Estimated by a model fitted to DFT

Compound & Method & Work of separation [J/m²] \\
\hline
NaHoS$_2$(10$\bar{1}$4) (R$\bar{3}$m) deposited on Li$_2$Te(111) (Fm$\bar{3}$m) & estimated r2SCAN+rVV10 & 0.56 \\
Tm(0001) (P6$_3$/mmc) deposited on TaB$_2$(0001) (P6/mmm) & estimated r2SCAN+rVV10 & 4.77 \\